HoTl(110)/TeO2(101)
functional: ML-r²SCAN+rVV10 with HSE06 band edges
remark: this method failed a lab check; 4f levels left out
electron barrier: 1.08 eV

Ru(0001)/KIO3(11-20) (R3m)
functional: ML-r²SCAN+rVV10 with HSE06 band edges
remark: this method failed a lab check
electron barrier: 1.18 eV

Pd4S(001)/AlGaN2(100) [wurtzite (11-20)]
functional: ML-r²SCAN+rVV10 with HSE06 band edges
remark: this method failed a lab check
electron barrier: 2.43 eV

Nb5Ge3(101)/SrV2O6(100)
functional: ML-r²SCAN+rVV10 with HSE06 band edges
remark: this method failed a lab check
electron barrier: 0.45 eV

RuO2(100)/PbZrO3(100), fit 4
functional: ML-r²SCAN+rVV10 with HSE06 band edges
remark: this method failed a lab check
electron barrier: 2.72 eV

Fm-3m Au(110) on F-43m Na2AgSb(110), fit 2
functional: ML-r²SCAN+rVV10 with HSE06 band edges
remark: this method failed a lab check
electron barrier: 0.54 eV

Pd3Te2(010)/AlSb(110)
functional: ML-r²SCAN+rVV10 with HSE06 band edges
remark: this method failed a lab check
electron barrier: 1.02 eV

Fm-3m VN(100) on R-3m Ba2NF(10-14)
functional: ML-r²SCAN+rVV10 with HSE06 band edges
remark: this method failed a lab check
electron barrier: 0.29 eV